Machine-learning estimates, not calculations

diamond-cubic germanium, defect pair of Mn in an interstitial position and a Si substitutional (Mn_i–Si_Ge) by ML-HSE06 => E_bind (positive = bound) for (Si_Ge-Mn_i)[0] from Si_Ge[0] + Mn_i[0] 0.13 eV
2H-tungsten disulfide (P63/mmc), defect pair of a Mo atom occupying a W lattice site and a F atom occupying a S lattice site (Mo_W–F_S) by ML-HSE06 => E_bind (positive = bound) for (F_S-Mo_W)[+1] from F_S[+1] + Mo_W[0] -0.03 eV
tetragonal STO (I4/mcm), defect pair of antisite Ti on the Sr sublattice and a Cl atom occupying an O lattice site (Ti_Sr–Cl_O) by estimated HSE06 => E_bind (positive = bound) for (Cl_O-Ti_Sr)[+3] from Cl_O[+1] + Ti_Sr[+2] 0.19 eV
cuprite copper(I) oxide, defect pair of Ni in an interstitial position and an Y atom occupying a Cu lattice site (Ni_i–Y_Cu) by ML-predicted HSE06 => E_bind (positive = bound) for neutral pair from neutral constituents 0.28 eV
zincblende zinc sulphide, defect pair of a missing S atom and a C atom occupying a S lattice site (v_S–C_S) by ML-predicted HSE06 => E_bind (positive = bound) for (C_S-v_S)[+2] from C_S[0] + v_S[+2] 0.49 eV
cubic aluminum arsenide, defect pair of an In atom occupying an Al lattice site and a Be atom occupying an Al lattice site (In_Al–Be_Al) by ML-predicted HSE06 => E_bind (positive = bound) for neutral pair from neutral constituents 0.05 eV
cubic indium phosphide (F-43m), defect pair of a S atom occupying a P lattice site and a La atom occupying an In lattice site (S_P–La_In) by ML-estimated HSE06 => E_bind (positive = bound) for Fermi level in the middle of the gap 0.15 eV
2H-tungsten diselenide (P63/mmc), defect pair of a Mo atom occupying a W lattice site and a B atom occupying a W lattice site (Mo_W–B_W) by ML-HSE06 => E_bind (positive = bound) for (B_W-Mo_W)[-1] from B_W[-1] + Mo_W[0] -0.05 eV
rutile tin dioxide, defect pair of an Y atom occupying a Sn lattice site and a Cd atom occupying a Sn lattice site (Y_Sn–Cd_Sn) by ML-predicted HSE06 => E_bind (positive = bound) for Fermi level at the valence band maximum 0.68 eV
rutile GeO2 (P42/mnm), Sn on Ge's site next to interstitial Mn by ML-estimated HSE06 => E_bind (positive = bound) for (Sn_Ge-Mn_i)[+4] from Sn_Ge[0] + Mn_i[+4] -0.1 eV
c-indium(III) oxide, defect pair of a Sn atom occupying an In lattice site and an As atom occupying an In lattice site (Sn_In–As_In) by ML-HSE06 => E_bind (positive = bound) for neutral pair from neutral constituents 0.08 eV
sinoite (disilicon dinitride oxide), defect pair of a Te atom occupying a N lattice site and a F atom occupying an O lattice site (Te_N–F_O) by ML-HSE06 => E_bind (positive = bound) for (F_O-Te_N)[-2] from F_O[-1] + Te_N[-1] 0.46 eV
diamond cubic silicon (Fd-3m), defect pair of a Cu substitutional and a Bi substitutional (Cu_Si–Bi_Si) by surrogate HSE06 => E_bind (positive = bound) for (Bi_Si-Cu_Si)[+1] from Bi_Si[+1] + Cu_Si[0] 0.49 eV
monoclinic hafnia, defect pair of a Na atom occupying a Hf lattice site and an Ag atom occupying a Hf lattice site (Na_Hf–Ag_Hf) by estimated HSE06 => E_bind (positive = bound) for (Ag_Hf-Na_Hf)[-3] from Ag_Hf[-2] + Na_Hf[-1] 0.83 eV
CuAu-type In0.5Ga0.5As, defect pair of an Y atom occupying an In lattice site and an Ag atom occupying an In lattice site (Y_In–Ag_In), ordered alloy by ML-HSE06 => E_bind (positive = bound) for Fermi level at the valence band maximum 0.01 eV
3C-silicon carbide (F-43m), defect pair of F in an interstitial position and a Cd atom occupying a C lattice site (F_i–Cd_C) by ML-predicted HSE06 => E_bind (positive = bound) for Fermi level at the conduction band minimum -0.12 eV